Estimates for ideal, clean interfaces

- Pmc21 AlGaN2(100) [wurtzite (11-20)] on Ibam SiSe2(010): surrogate r²SCAN+rVV10 work of separation 0.4 J m⁻²
- Fm-3m Rh(100) on I4/mmm WSi2(001): surrogate r²SCAN+rVV10 work of separation 5.5 J m⁻²